These calculated values have been blurred a little, so none is exact

MgO (space group Fm-3m), N on O's site next to Ti on Mg's site | approximate HSE06 | E_bind (N_O′ + Ti_Mg^× → (N_O-Ti_Mg)′, energy released on pairing): -0.06 eV
monoclinic ZrHfO4 (space group Pc), complex formed by N incorporated on the O sublattice and Ta incorporated on the Hf sublattice, ordered alloy | approximate HSE06 | E_bind (N_O′ + Ta_Hf^• → (N_O-Ta_Hf)^×, energy released on pairing): 0.29 eV